Surrogate-model predictions

Task: estimate the ML-estimated HSE result for a substitutional Sr impurity at the Hf site complexed with interstitial vanadium in m-HfO₂ (remark: shallow levels aren't counted).
Answer: trap level E_t − E_v (3+/+) 0.46 eV